Estimated by a model fitted to DFT

According to estimated r2SCAN, Pd_int(+2) in BN (zinc-blende) has a long-range migration barrier of 1.5 eV.
According to ML-estimated HSE06, the interstitial Hf atom [+1] in 3C-SiC has a migration enthalpy of 1.86 eV.
At the ML-estimated HSE06 level, La atom at an interstitial site in the +3 charge state in ZnSe (F-43m) (zinc-blende) shows a hopping barrier for long-range diffusion of 1.29 eV.
According to ML-r2SCAN, N(i) in the +1 charge state in BeO (P63mc) (wurtzite) has a long-range migration barrier of 1.75 eV.